Q: What does ML-r2SCAN give for Ni2Sn3P (#224)?
A: The shear modulus is 36.1 GPa.